Estimates from a network trained on simulations for known or invented materials.

[ML-r2SCAN with hybrid band edges] a-Si₀.₈Ta₀.₂O₁.₅₃N₀.₃₈/SiGe heterojunction (remark: a learned potential made the glass; this method failed a lab check): conduction-band offset ΔE_c (Si₀.₈Ta₀.₂O₁.₅₃N₀.₃₈ minus SiGe) = 2.07 eV
[ML-r2SCAN+D3] amorphous Se₀.₅₄Te₀.₃₄Si₀.₀₇Ga₀.₀₅ (remark: a learned potential made the glass): estimated bandgap without tail states = 1.17 eV
[ML-r2SCAN+rVV10] C8H12O4 (P-1): ΔE_f = -0.39 eV atom⁻¹
[an ML model of the study of adsorption in HSE06 (starting from r2SCAN's structures)] NaAsSe₃ (P2₁, monoclinic), (001) surface plane: E_ads of CO (HSE06) = -0.08 eV
[an ML model of the study of a defect (r2SCAN+rVV10, against HSE06's band edges)] ordered In₀.₅Al₀.₅Sb₀.₁₂₅As₀.₈₇₅ (P2, monoclinic), H at an interstitial site (remark: further charges may be stable): ΔE_f of the defect at midgap under optimal growth conditions for its formation = 1.78 eV
[ML-r2SCAN+U+rVV10] KCr(PO₄)F (Pna2₁, orthorhombic): shear elastic modulus = 47.6 GPa
[ML-r2SCAN+rVV10] amorphous Hf30Si29Y23Zr18 oxide (remark: a learned potential made the glass): per-atom formation energy = -3.53 eV atom⁻¹
[ML-DFT (r2SCAN)] La₃AlO₆ (R-3, rhombohedral), (02-21) surface plane: ionization potential = 4.37 eV
[ML-HSEsol] BaCdSiSe₄ (I222, orthorhombic) (remark: without LO-TO splitting): highest Γ-point phonon frequency = 441 cm-1
[an ML model of a dielectric-dependent hybrid+SOC] β-Ga₂O₃/β-Al₀.₂₅In₀.₅Ga₁.₂₅O₃, strained to β-Al₀.₅Ga₁.₅O₃ (001) (remark: this method failed a lab check): CBM of β-Al₀.₂₅In₀.₅Ga₁.₂₅O₃ relative to β-Ga₂O₃ = -0.25 eV
[ML-r2SCAN+U] Na₂CdCoO₄ (I-4, tetragonal): effective mass of electrons = 13.9 m0
[ML-DFT (r2SCAN)] LaYSeO6 (P-31c): shear elastic modulus = 54 GPa
[ML-hybrid DFT (HSE06)] Ta2WO8 (Cmm2): high-frequency dielectric constant = 4.52
[ML-r2SCAN+rVV10 with HSE06 band edges] scandium arsenide (100) (Fm-3m) deposited on strontium oxide (100) (Fm-3m), lattice match 2 (remark: this method failed a lab check): φ_Bn = 2.12 eV
[ML-r2SCAN+rVV10] Na5WSbSe8 (P-4): estimated bandgap energy = 1.36 eV
[ML-DFT (r2SCAN)] AcMgPt₂ (P6₃/mmc, hexagonal): ħω_p = 4.40 eV
[ML-DFT (r2SCAN)] ordered ScMg₀.₈Zn₀.₂ (P4/mmm, tetragonal): shear elastic modulus = 32.4 GPa
[ML-DFT (r2SCAN)] Mg₄Al₃Co₉ (R3m, rhombohedral): shear elastic modulus = 62 GPa
[ML-r2SCAN+rVV10] amorphous Hf₀.₅₄Ti₀.₂₃Si₀.₁₄Y₀.₀₉O₁.₉₆ (remark: a learned potential made the glass): material density = 6.90 g/cm3
[ML-DFT (r2SCAN)] Hf₄NAs (Cmc2₁, orthorhombic), (010) surface plane: surface energy per unit area = 1.89 J m⁻²
[ML-hybrid DFT (HSE06)] ordered SrHf₀.₅Zr₀.₅O₃ (P2₁/c, monoclinic), Hf-on-Zr antisite defect (remark: further charges may be stable): (0/+) thermodynamic transition level above the valence band edge = 0.68 eV
[ML-r2SCAN+rVV10, quasi-harmonic to first order] Sc₇Ge₂Te₆S₂ (C2/m, monoclinic): mean linear thermal expansion coefficient at 300 K from r2SCAN = 12.2 ppm/K
[ML-DFT (r2SCAN)] KRb₂BP₂ (C2/c, monoclinic): ε_∞ (r2SCAN) = 3.95
[ML-DFT (r2SCAN)] Li₂AlSiSe₄ (I-42m, tetragonal), calculated at 300 K: isotopically pure lattice thermal conductivity = 6.6 W/mK